formula	space group	case	theory	remark	result
La2Mg(BO3)2	R-3m	-	ML-r2SCAN+rVV10	-	estimated bandgap energy 2.8 eV
SrLa2ZnS5	P-1	La on Sr's site	ML-DD-RSH-CAM	further charges may be stable	transition level ε(0/+) measured from the VBM 2.9 eV
TaRuP	F-43m	Si on P's site	ML-r2SCAN with HSE06 band edges	further charges may be stable	acceptor ionization energy (−/0) 0.0 eV
Be<sub>3</sub>ZnTe<sub>4</sub>	I-42m	-	ML-r2SCAN	-	optical dielectric constant calculated with r2SCAN 7.1
interface of Zn<sub>0.375</sub>Cd<sub>0.625</sub>S<sub>0.6875</sub>Te<sub>0.3125</sub> with In<sub>x</sub>Ga<sub>1−x</sub>As (x = 0.125), coherently strained to (001)-oriented Hg<sub>0.4375</sub>Cd<sub>0.5625</sub>Te	-	-	ML-HSE06+SOC	this method failed a lab check	conduction band offset E<sub>c</sub>(In<sub>0.125</sub>Ga<sub>0.875</sub>As) − E<sub>c</sub>(Zn<sub>0.375</sub>Cd<sub>0.625</sub>S<sub>0.6875</sub>Te<sub>0.3125</sub>) -0.5 eV
Ga<sub>3</sub>AgP<sub>2</sub>Se<sub>2</sub>(114) slab	P-4m2	from the bulk band edges	ML-HSE06	-	ionization potential (IP) 5.6 eV
ZnAg<sub>2</sub>SiTe<sub>3</sub>S(010) slab	Cm	-	an ML model of the study of adsorption in HSE06 (starting from r2SCAN+rVV10's structures)	-	S adsorption energy (HSE06) 0.2 eV
Zn<sub>2</sub>BaSrGe<sub>2</sub>	P-3m1	-	ML-r2SCAN	-	estimated bandgap energy 0.0 eV
SnNa<sub>2</sub>O<sub>2</sub>	Pbcn	-	ML-r2SCAN	-	shear modulus 19 GPa
CaCdS<sub>2</sub>O<sub>8</sub>(101) slab	I-4m2	-	ML-r2SCAN	-	surface energy γ 0.6 J m⁻²
ZrNi<sub>2</sub>Si<sub>2</sub>/CdS (10-10) Schottky contact	-	-	ML-r2SCAN with HSE06 band edges	this method failed a lab check	electron barrier height 0.2 eV
Ga<sub>3</sub>Al<sub>3</sub>Lu<sub>10</sub>O<sub>2</sub>	I4/mcm	-	ML-r2SCAN	-	intrinsic resistivity at 300 K 88 uOhm cm
Ba<sub>2</sub>TeSe<sub>5</sub>(150) slab	Cmm2	-	ML-r2SCAN	-	E<sub>ad</sub> of O using r²SCAN 1.1 eV
Al<sub>2</sub>HgTe<sub>4</sub>	Pnma	Te-on-Al antisite defect	ML-HSE06	further charges may be stable	acceptor ionization energy (−/0) 0.9 eV
InBa<sub>4</sub>N	Cmcm	-	ML-r2SCAN+rVV10	-	K<sub>0</sub> 19 GPa
Ba7Sb3O2	I4/mmm	-	ML-r2SCAN+rVV10	-	K<sub>0</sub> 40 GPa
AgNiSr<sub>2</sub>As<sub>4</sub>	Amm2	-	ML-r2SCAN	-	shear modulus 29 GPa
P63/mmc Pm(0001) on Fm-3m Ag(111)	-	-	ML-r2SCAN+rVV10	this method failed a lab check	work of separation 2.4 J m⁻²
Nd3GaSi3	Imm2	Ga and Nd on each other's sites, charge: 0	ML-r2SCAN	-	formation energy of a close antisite pair 3.9 eV
LaAl0.25Lu0.75O3/KNbO3 on GdScO3(001)	-	-	an ML model of a dielectric-dependent hybrid+SOC	this method failed a lab check	valence band offset E<sub>v</sub>(LaAl<sub>0.25</sub>Lu<sub>0.75</sub>O<sub>3</sub>) − E<sub>v</sub>(KNbO<sub>3</sub>) 0.4 eV
ScInSb4Au	P4/n	-	ML-r2SCAN+rVV10	-	estimated bandgap energy 0.0 eV
CuP2Se	Pbca	F on Se's site	ML-HSE06	further charges may be stable	acceptor ionization energy (−/0) 0.7 eV
Ga<sub>5</sub>Y<sub>3</sub>O<sub>12</sub>	Ia-3d	Si at the Ga position	an ML model of the study of a defect (r2SCAN, against HSE06's band edges)	further charges may be stable	defect formation energy at mid-gap under the most favorable growth conditions -1.3 eV
a-Ga–Al–Se (24 at.% Ga, 14 at.% Al and 62 at.% Se)	-	-	ML-r2SCAN+rVV10	a learned potential made the glass	formation energy per atom (E<sub>form</sub>) -0.7 eV/atom